| Crystal | Theory | Remark | Modulus of elasticity [GPa] |
|---|---|---|---|
| La0.71Hf0.29Ox glass | ML-r2SCAN+rVV10 | a learned potential made the glass | 91 |
| Zr-Hf-La-O-N glass (cation ratio Zr:Hf:La = 63:29:8, N/(N+O) = 0.25) | ML-r2SCAN+rVV10 | a learned potential made the glass | 142 |
| Co–Nb–Al–B glass (40 at.% Co, 40 at.% Nb, 14 at.% Al and 6 at.% B) | ML-r²SCAN | a learned potential made the glass; the modulus is about 15% above a fully relaxed glass's | 148 |
| Ge–Se–S glass (21 at.% Ge, 25 at.% Se and 54 at.% S) | ML-r2SCAN+rVV10 | a learned potential made the glass | 11.7 |
| amorphous Ge26S19Se55 | ML-r2SCAN+rVV10 | a learned potential made the glass | 13.0 |
| B–Se–S glass (52 at.% B, 32 at.% Se and 16 at.% S) | ML-r2SCAN+rVV10 | a learned potential made the glass | 54 |
| Fe–Co–P glass (68 at.% Fe, 20 at.% Co and 12 at.% P) | ML-r²SCAN | a learned potential made the glass; the modulus is about 15% above a fully relaxed glass's | 150 |
| Ga–Bi–Se glass (27 at.% Ga, 2 at.% Bi and 71 at.% Se) | ML-r2SCAN+rVV10 | a learned potential made the glass | 23.3 |
| amorphous Sn87H13 at 2.302 g/cm³ | ML-r2SCAN+rVV10 | a learned potential made the glass | 59 |
| indium scandium oxide glass (Sc/(In+Sc) = 0.21) | ML-r2SCAN+rVV10 | a learned potential made the glass | 113 |
| Si-Al-O-N glass (cation ratio Si:Al = 90:10, N/(N+O) = 0.34) | ML-r2SCAN+rVV10 | a learned potential made the glass | 131 |
| amorphous Te30Ga10Se60 | ML-r2SCAN+rVV10 | a learned potential made the glass | 18.5 |